Estimates for ideal, clean interfaces

With ML-estimated r²SCAN+rVV10, we obtain for tetragonal CoGa3(001) deposited on orthorhombic Na2PtO2(010) (remark: this method failed a lab check: work of separation) a work of separation of 1.32 J m-2. Calculations on PtSi(210) (MnP type) covered by V(110) with ML-estimated r²SCAN+rVV10 (remark: this method has passed no lab check, and failed one on pairs that react) yield a work of separation of 3.86 J m-2. With ML-estimated r²SCAN+rVV10, we obtain for P21/m Nb2Se3(10-1) on Pnma BaH2(001) (remark: this method failed a lab check: work of separation) a work of separation of 0.6 J m-2. Calculations on cubic TiW(111) [bcc (111)] deposited on cubic BaF2(111) with ML-estimated r²SCAN+rVV10 (remark: this method failed a lab check: work of separation) yield a work of separation of 1.56 J m-2. Calculations on Fm-3m Pd(111) on Fd-3m YPt2(110) with ML-estimated r²SCAN+rVV10 yield a work of separation of 3.59 J m-2. Calculations on cubic InAs(100) deposited on orthorhombic ZnCl2(010) with ML-estimated r²SCAN+rVV10 yield a work of separation of 0.91 J m-2. Calculations on Ga2O3(010) (β-gallia structure) covered by CoAl(110) with ML-estimated r²SCAN+rVV10 (remark: this method failed a lab check: a work of adhesion's change between two substrates) yield a work of separation of 2.61 J m-2. Calculations on hexagonal MoS2(0001) deposited on SiC(111)B (F-43m) with ML-estimated r²SCAN+rVV10 yield a work of separation of 0.71 J m-2. Calculations on tetragonal TiSb2(112) deposited on monoclinic TaSe3(001) with ML-estimated r²SCAN+rVV10 yield a work of separation of 0.66 J m-2. With ML-estimated r²SCAN+rVV10, we obtain for Fm-3m VH2(111) on Fddd TiGe2(111) a work of separation of 1.77 J m-2. With ML-estimated r²SCAN+rVV10, we obtain for orthorhombic Pd3B(001) deposited on cubic TbMg(110) a work of separation of 3.41 J m-2. Calculations on cubic TiN(100) deposited on cubic PrMg2(110) with ML-estimated r²SCAN+rVV10 yield a work of separation of 1.7 J m-2. With ML-estimated r²SCAN+rVV10, we obtain for Fm-3m TiC(100) on P4/mmm BaNb4O6(001) a work of separation of 2.54 J m-2. Calculations on Fm-3m Mg2Si(110) on P-3m1 SnS2(0001) with ML-estimated r²SCAN+rVV10 yield a work of separation of 0.98 J m-2. Calculations on orthorhombic YGe3(010) deposited on hexagonal Ti2InN(0001) with ML-estimated r²SCAN+rVV10 yield a work of separation of 3.95 J m-2. Calculations on trigonal TiTe2(0001) deposited on hexagonal CuS(0001) with ML-estimated r²SCAN+rVV10 yield a work of separation of 0.99 J m-2. Calculations on hexagonal Hf(10-10) deposited on tetragonal Ta3B2(100) with ML-estimated r²SCAN+rVV10 yield a work of separation of 4.56 J m-2. With ML-estimated r²SCAN+rVV10, we obtain for tetragonal Hf3Si2(110) deposited on monoclinic HfS3(001) (remark: this method failed a lab check: work of separation) a work of separation of 4.18 J m-2. Calculations on cubic Al(111) deposited on cubic TiRe(111) with ML-estimated r²SCAN+rVV10 yield a work of separation of 4.5 J m-2. Calculations on hexagonal Nb4AlC3(0001) deposited on orthorhombic CuTe(001) with ML-estimated r²SCAN+rVV10 yield a work of separation of 2.01 J m-2. Calculations on cubic KNiF3(100) deposited on cubic ZnS(100) with ML-estimated r²SCAN+rVV10 yield a work of separation of 0.91 J m-2. Calculations on InTaO4(010) (wolframite type) covered by Ti(0001) with ML-estimated r²SCAN+rVV10 (remark: this method failed a lab check: a work of adhesion's change between two substrates) yield a work of separation of 3.83 J m-2. With ML-estimated r²SCAN+rVV10, we obtain for cubic Si(110) deposited on cubic YNiSb(110) a work of separation of 2.21 J m-2. Calculations on cubic ScAs(100) deposited on rhombohedral SnSb2Te4(0001) with ML-estimated r²SCAN+rVV10 (remark: this method failed a lab check: work of separation) yield a work of separation of 0.46 J m-2.